Estimates, from a fitted model

# ML-estimated heat of formation [eV/atom]; ML-estimated thermal conductivity [W m⁻¹ K⁻¹]; ML-estimated θ_D [kelvin]
Zr3SrI2Cl12 is -2.0 0.74 157
Sn0.06Pt0.94O2 is -0.65 30.4 389
MgCa2Si2Se7 is -1.3 0.97 246
ScMgNaCl6 is -2.3 1.97 252
Ti2Na2O5 is -2.9 2.85 525
CuAs is -0.02 21.6 256
Cs0.9Rb0.1CdCl3 is -1.8 0.88 206
BaPH3O5 is -2.2 1.32 335